Machine-learning estimates, not calculations

Formula & Method & Remark & Result \\
\hline
ZrTe(10-10)/Re(0001) & ML-predicted r²SCAN+rVV10 & - & work of separation (WoS) 1.84 J/m2 \\
R-3c NaNO3(10-14) on Cmce FeSi2(010) & ML-predicted r²SCAN+rVV10 & - & work of separation (WoS) 0.87 J/m2 \\
VN(100)/TiO(201) & ML-predicted r²SCAN+rVV10 & - & work of separation (WoS) 2.62 J/m2 \\
Cmcm CaPtO3(001) on F-43m BeSe(110) & ML-predicted r²SCAN+rVV10 & - & work of separation (WoS) 0.98 J/m2 \\
YPt3(100)/Fe3Al(100) & ML-predicted r²SCAN+rVV10 & - & work of separation (WoS) 5.4 J/m2 \\
monoclinic MoO2(010)/Ta2C(01-11) & ML-predicted r²SCAN+rVV10 & - & work of separation (WoS) 2.57 J/m2 \\
Rh2P(111)/CuInO2(01-12) & ML-predicted r²SCAN+rVV10 & this method failed a lab check: work of separation & work of separation (WoS) 1.38 J/m2 \\
C2/m Pt3Si(11-1) on Pnma SrV2O6(001) & ML-predicted r²SCAN+rVV10 & this method failed a lab check: work of separation & work of separation (WoS) 0.97 J/m2 \\
Pm-3n V3Sn(100) on Fm-3m LaTe(100) & ML-predicted r²SCAN+rVV10 & - & work of separation (WoS) 1.49 J/m2 \\
P-6m2 ZrTe(10-10) on P-6m2 MoP(10-10) & ML-predicted r²SCAN+rVV10 & - & work of separation (WoS) 0.6 J/m2 \\
BaSnO3(110)/Rb2PbCl6(110) & ML-predicted r²SCAN+rVV10 & - & work of separation (WoS) 0.77 J/m2 \\
F-43m CdSe(100) on P42/nmc HgI2(001) & ML-predicted r²SCAN+rVV10 & - & work of separation (WoS) 0.29 J/m2 \\
interface between Li(110) and C-terminated Ti3AlC(111) & ML-predicted r²SCAN+rVV10 & this method has passed no lab check, and failed one on pairs that react & interfacial cleavage energy 2.39 J/m2 \\
Ta2Ni(110)/As2Se3(010) & ML-predicted r²SCAN+rVV10 & this method failed a lab check: work of separation & work of separation (WoS) 3.16 J/m2 \\
Zr3AlN(010)/In(101) & ML-predicted r²SCAN+rVV10 & - & work of separation (WoS) 3.01 J/m2 \\
PtAl(110)/CdSnP2(110) & ML-predicted r²SCAN+rVV10 & this method failed a lab check: work of separation & work of separation (WoS) 1.93 J/m2 \\
CaAg(001)/In(101) & ML-predicted r²SCAN+rVV10 & - & work of separation (WoS) 1.56 J/m2 \\
interface between W(110) and Pd-terminated PdCoO2(0001) & ML-predicted r²SCAN+rVV10 & this method has passed no lab check, and failed one on pairs that react & interfacial cleavage energy 6.04 J/m2 \\
I-4 Zr3Te(101) on P63/mmc Cr2AlC(10-10) & ML-predicted r²SCAN+rVV10 & - & work of separation (WoS) 2.34 J/m2 \\
ZrTe3(001)/CaCl2(010) & ML-predicted r²SCAN+rVV10 & this method failed a lab check: work of separation & work of separation (WoS) 0.29 J/m2 \\
R-3m RbTbSe2(0001) on I-42m Cu2HgSiTe4(110) & ML-predicted r²SCAN+rVV10 & - & work of separation (WoS) 0.33 J/m2 \\
Ti2GaN(10-10)/In(101) & ML-predicted r²SCAN+rVV10 & - & work of separation (WoS) 1.52 J/m2 \\
P63/mmc Mo2GaC(10-10) on Im-3m Mo(100) & ML-predicted r²SCAN+rVV10 & - & work of separation (WoS) 3.78 J/m2 \\
CdGeAs2(101)/Ba2ZnN2(110) & ML-predicted r²SCAN+rVV10 & - & work of separation (WoS) 0.81 J/m2 \\
Fm-3m Au(110) on I-42d CuAlTe2(001) & ML-predicted r²SCAN+rVV10 & this method failed a lab check: work of separation & work of separation (WoS) 1.48 J/m2 \\
Im-3m Nb(110) on C2/m Ni3Sn4(001) & ML-predicted r²SCAN+rVV10 & - & work of separation (WoS) 3.25 J/m2 \\
Ti8C5(0001)/LaH2(111) & ML-predicted r²SCAN+rVV10 & - & work of separation (WoS) 2.7 J/m2 \\
TiAl(110)/ZrSi2(010) & ML-predicted r²SCAN+rVV10 & - & work of separation (WoS) 3.69 J/m2 \\
Bi(0001) on TiO2(100) (rutile structure) & ML-predicted r²SCAN+rVV10 & this method failed a lab check: a work of adhesion's change between two substrates & interfacial cleavage energy 0.3 J/m2 \\
interface between NiAl(110) and corundum-structured Al2O3(0001) & ML-predicted r²SCAN+rVV10 & this method failed a lab check: a work of adhesion's change between two substrates & interfacial cleavage energy 1.34 J/m2 \\
MgGeP2(100)/PbS(110) & ML-predicted r²SCAN+rVV10 & - & work of separation (WoS) 0.55 J/m2 \\
WSi2(110)/AlP(111)A & ML-predicted r²SCAN+rVV10 & this method failed a lab check: work of separation & work of separation (WoS) 1.77 J/m2 \\